All values below are estimates from a machine-learned model of what the named method would give, not calculations or measurements. Some random noise has been added.

The entry for one aluminum atom in an interstitial position at the CaGe (CrB type)/Si(100) interface (remark: an idealized interface) records the ML-r2SCAN segregation energy as -0.95 eV.
What does ML-r2SCAN give for the bulk-to-interface segregation energy of a substitutional sulfur atom at an interface site in the ScRu/Si(100) stack (remark: an idealized interface)? -2.17 eV.
For the best-site segregation energy of the C_i defect at the junction of CoSi2 and Ge(100) (remark: an idealized interface), ML-r2SCAN yields about -3.5 eV.
Based on ML-r2SCAN, the best-site segregation energy for palladium at an interstitial site at the plane of contact between a-Al2O3 and Si(100) (remark: an idealized interface; a learned potential made the glass) is estimated at -0.2 eV.
If ML-r2SCAN is used for interstitial nitrogen at the boundary between Si(100) and a film of YGe (remark: an idealized interface), the resulting interface segregation energy is -2.81 eV.
